Approximate values from a learned model for known or invented materials (not first-principles results)

With ML-r2SCAN, we obtain for orthorhombic Mg3Ir5B2 [Pbam] an imaginary dielectric function ε2 (interband only) at 2 eV of 14.0. Calculations on SrCaDy2Ru [P4/mmm] with ML-r2SCAN yield a width of the hyperbolic frequency range of 0.000 eV. With ML-r2SCAN, we obtain for orthorhombic Tc5In [Cmmm] a vm of 3.53 km/s. Calculations on trigonal Ti12AlIn2FeSn2 [P3] with ML-r²SCAN+rVV10 yield a DOS at the Fermi level (SOC included) of 0.73 per eV per atom.